Estimates for ideal, clean interfaces

ML-predicted r2SCAN+rVV10 gives Fm-3m DyH2(110) on Fm-3m K2S(111) (remark: this method failed a lab check: work of separation) a work of separation of 0.41 J/m².
ML-predicted r2SCAN+rVV10 gives a hexagonal NiAs(10-10)/cubic Rh(110) stack a work of separation of 3.52 J/m².
ML-predicted r2SCAN+rVV10 gives a tetragonal NbGa3(001)/cubic V3Ge(110) stack a work of separation of 4.18 J/m².
ML-predicted r2SCAN+rVV10 predicts that Fm-3m Pb(110) on P63/mmc NiAs(10-10) has a work of separation of 1.57 J/m².
ML-predicted r2SCAN+rVV10 gives P-3m1 Ni2In3(0001) on P63/m Si3N4(10-10) (remark: this method failed a lab check: work of separation) a work of separation of 2.01 J/m².
ML-predicted r2SCAN+rVV10 predicts that Cmcm ScSi(001) on P63/mmc Co(10-10) has a work of separation of 3.16 J/m².
ML-predicted r2SCAN+rVV10 predicts that Cmcm BaPdS2(010) on Pnma SrZnO2(001) has a work of separation of 1.21 J/m².
ML-predicted r2SCAN+rVV10 predicts that a tetragonal MoSi2(001)/cubic V(100) stack has a work of separation of 4.47 J/m².
ML-predicted r2SCAN+rVV10 gives a monoclinic MoTe2(001)/tetragonal ZrO2(101) stack (remark: this method failed a lab check: work of separation) a work of separation of 0.47 J/m².
ML-predicted r2SCAN+rVV10 gives a cubic YMg(100)/monoclinic InTaO4(110) stack (remark: this method failed a lab check: work of separation) a work of separation of 3.31 J/m².
ML-predicted r2SCAN+rVV10 gives Cmcm CaAg(010) on P63mc PbI2(0001) [4H polytype] (remark: this method failed a lab check: work of separation) a work of separation of 0.72 J/m².
ML-predicted r2SCAN+rVV10 gives a cubic Si(100)/tetragonal BaMoO4(001) stack a work of separation of 1.11 J/m².
ML-predicted r2SCAN+rVV10 gives Pm-3m LaMg(100) on P42/nmc ZrO2(001) (remark: this method failed a lab check: work of separation) a work of separation of 1.65 J/m².
ML-predicted r2SCAN+rVV10 predicts that a hexagonal Nb2AlC(0001)/cubic NbFeSb(100) stack (remark: this method failed a lab check: work of separation) has a work of separation of 3.87 J/m².
ML-predicted r2SCAN+rVV10 predicts that a tetragonal TaAs(001)/cubic Pd(111) stack has a work of separation of 5.39 J/m².
ML-predicted r2SCAN+rVV10 predicts that a tetragonal AgGaSe2(103)/hexagonal LiNbO2(0001) stack has a work of separation of 0.76 J/m².
ML-predicted r2SCAN+rVV10 predicts that a tetragonal RuO2(101)/tetragonal La2Pd2O5(100) stack (remark: this method failed a lab check: work of separation) has a work of separation of 1.25 J/m².
ML-predicted r2SCAN+rVV10 predicts that an orthorhombic BaAg2(112)/cubic LaMg2(100) stack has a work of separation of 1.52 J/m².
ML-predicted r2SCAN+rVV10 gives a hexagonal Zr5Al3C(10-10)/monoclinic Ni3Sn4(001) stack a work of separation of 2.92 J/m².
ML-predicted r2SCAN+rVV10 gives P42/mnm IrO2(101) on P-3m1 TiS2(0001) (remark: this method failed a lab check: work of separation) a work of separation of 0.41 J/m².
ML-predicted r2SCAN+rVV10 gives P63/mmc Ti2AlN(0001) on Pna21 LiB3O5(100) (remark: this method failed a lab check: work of separation) a work of separation of 1.62 J/m².
ML-predicted r2SCAN+rVV10 gives a tetragonal Pt2Si(112)/cubic BaZrO3(100) stack (remark: this method failed a lab check: work of separation) a work of separation of 1.28 J/m².
ML-predicted r2SCAN+rVV10 predicts that a tetragonal In(001)/tetragonal Cu2ZnGeTe4(001) stack (remark: this method failed a lab check: work of separation) has a work of separation of 0.92 J/m².
ML-predicted r2SCAN+rVV10 gives a tetragonal AgAlTe2(101)/tetragonal ZrGeO4(112) stack a work of separation of 0.94 J/m².